Within ML-r2SCAN+rVV10, C6F8Ag2N4O6S in P-1 is found to have an electron band mass of 6.4 mₑ. As₅Si₇ in P2/m was studied in ML-DFT-r2SCAN, where its average linear thermal expansion coefficient at 300 K equals 7.4 ppm/K. Within ML-DFT-r2SCAN, S₈Sn₃Ti in Cmmm is found to have a r2SCAN electronic dielectric constant of 8.1. amorphous As26Ag10Se64 was studied in ML-DFT-r2SCAN (remark: a learned potential made the glass), where its static relative permittivity ε_r equals 15.3.